Output of a DFT surrogate for possibly hypothetical materials (not simulated directly):

Crystal  Theory  Remark  n-type barrier height [eV]
monolayer MoSSe (S side down) on TiTe2  ML-r2SCAN+rVV10 with HSE06 band edges  this method failed a lab check  0.63
monolayer WSe2 in contact with Pt3Sn (111)  ML-r2SCAN+rVV10 with HSE06 band edges  this method failed a lab check  0.97
monolayer MoTe2 in contact with Ta (100)  ML-r2SCAN+rVV10 with HSE06 band edges  this method failed a lab check  0.67
monolayer WSSe (S side down) on Y(0001)  ML-r2SCAN+rVV10 with HSE06 band edges  this method failed a lab check  0.61
monolayer SnSe on PtTe  ML-r2SCAN+rVV10 with HSE06 band edges  this method failed a lab check  1.23
monolayer MoTe2 on Sb(01-12)  ML-r2SCAN+rVV10 with HSE06 band edges  this method failed a lab check  0.53
monolayer ZrS3 on HfTe2  ML-r2SCAN+rVV10 with HSE06 band edges  this method failed a lab check  0.27
monolayer BiOBr on Au(110)  ML-r2SCAN+rVV10 with HSE06 band edges  this method failed a lab check  -0.28